Surrogate-model predictions for materials that may not exist (not first-principles results).

LiCuIn2Se4 in No. 121, at a temperature of 300 K
functional: ML-r²SCAN+rVV10
median speed (heat carriers): 1.87 km/s